Estimates for ideal, clean interfaces

thorium monoselenide (100) on diiron boride (101) by ML-predicted r2SCAN+rVV10 => work of separation 2.7 J/m2
Nb4AlC3(0001) on Sr2ZnN2(110) by ML-predicted r2SCAN+rVV10 (remark: this method failed a lab check: work of separation) => work of separation 2.99 J/m2
scandium monosulfide (100) on KYS2(10-14) by ML-predicted r2SCAN+rVV10 (remark: this method failed a lab check: work of separation) => work of separation 0.47 J/m2
Sb2TeSe2(0001) on silver indium sulfide (110) by ML-predicted r2SCAN+rVV10 => work of separation 0.27 J/m2
P-3m1 Hf2N2S(0001) on P-3m1 SrMg2Sb2(0001) by ML-predicted r2SCAN+rVV10 => work of separation 0.78 J/m2
ruthenium dioxide (100) on OsAl2(101) by ML-predicted r2SCAN+rVV10 (remark: this method failed a lab check: work of separation) => work of separation 4.47 J/m2
Ti3AlN(111) on dimolybdenum nitride (101) by ML-predicted r2SCAN+rVV10 => work of separation 4.5 J/m2
boron subphosphide (01-12) on SrMg2N2(0001) by ML-predicted r2SCAN+rVV10 => work of separation 1.94 J/m2
chrome carbide (001) on barium iodide (101) by ML-predicted r2SCAN+rVV10 (remark: this method failed a lab check: work of separation) => work of separation 0.68 J/m2
P42/mnm SnO2(110) on Pnma Ca2Si(100) by ML-predicted r2SCAN+rVV10 => work of separation 1.82 J/m2
hafnium disilicide (010) on scandium monogermanide (010) by ML-predicted r2SCAN+rVV10 => work of separation 2.31 J/m2
P42/mnm MoO2(100) on I41/amd CaCrO4(110) by ML-predicted r2SCAN+rVV10 (remark: this method failed a lab check: work of separation) => work of separation 0.44 J/m2
trigonal germanium dioxide (10-11) on barium nickelate (11-20) by ML-predicted r2SCAN+rVV10 => work of separation 1.47 J/m2
Nb3B2(110) on neodymium antimonide (100) by ML-predicted r2SCAN+rVV10 => work of separation 2.4 J/m2
Gd2BiO2(103) on magnesium antimonide (0001) by ML-predicted r2SCAN+rVV10 (remark: this method failed a lab check: work of separation) => work of separation 1.09 J/m2
Cmcm ZrGe2(010) on Cmcm La3TaO7(001) by ML-predicted r2SCAN+rVV10 (remark: this method failed a lab check: work of separation) => work of separation 2.02 J/m2
lead fluoride (110) on SrMg2Bi2(0001) by ML-predicted r2SCAN+rVV10 => work of separation 0.95 J/m2
nickel disilicide (111) on SrCu2O2(100) by ML-predicted r2SCAN+rVV10 (remark: this method failed a lab check: work of separation) => work of separation 1.63 J/m2
rubidium azide (100) on barium orthotitanate (001) by ML-predicted r2SCAN+rVV10 => work of separation 0.57 J/m2
gold(100) on potassium auride oxide (100) by ML-predicted r2SCAN+rVV10 (remark: this method failed a lab check: work of separation) => work of separation 0.99 J/m2
Pt(001) on Nb2C(0001) (anti-CdI2 structure) by ML-predicted r2SCAN+rVV10 (remark: this method has passed no lab check, and failed one on pairs that react) => work of separation 6.56 J/m2
hexagonal cobalt(10-10) on diniobium carbide (201) by ML-predicted r2SCAN+rVV10 => work of separation 3.96 J/m2
Cu15Si4(110) on zirconium(10-10) by ML-predicted r2SCAN+rVV10 => work of separation 3.67 J/m2
diplatinum silicide (112) on Ca3SnO(110) by ML-predicted r2SCAN+rVV10 (remark: this method failed a lab check: work of separation) => work of separation 2.03 J/m2
aluminum(100) on neodymium metaborate (10-1) by ML-predicted r2SCAN+rVV10 (remark: this method failed a lab check: work of separation) => work of separation 0.49 J/m2
Fe(110) on WSi2(001) (molybdenum disilicide structure) by ML-predicted r2SCAN+rVV10 (remark: this method has passed no lab check, and failed one on pairs that react) => work of separation 4.27 J/m2
platinum manganese (001) on HfRu(100) by ML-predicted r2SCAN+rVV10 => work of separation 4.39 J/m2
praseodymium dihydride (110) on titanium aluminide (110) by ML-predicted r2SCAN+rVV10 => work of separation 1.61 J/m2
iridium(001)/osmium diboride (110) by ML-predicted r2SCAN+rVV10 (remark: this method has passed no lab check, and failed one on pairs that react) => work of separation 5.05 J/m2
FeNi(101) on scandium monosilicide (111) by ML-predicted r2SCAN+rVV10 => work of separation 3.26 J/m2
yttrium(0001)/tungsten disilicide (101) by ML-predicted r2SCAN+rVV10 (remark: this method has passed no lab check, and failed one on pairs that react) => work of separation 3.42 J/m2
iron platinum (101) on CaGeN2(100) by ML-predicted r2SCAN+rVV10 (remark: this method failed a lab check: work of separation) => work of separation 2.97 J/m2